monolayer SnSe2 on CoSi2(110) by ML-r2SCAN+rVV10 → work of adhesion W_adh for rigid separation 3.51 J/m2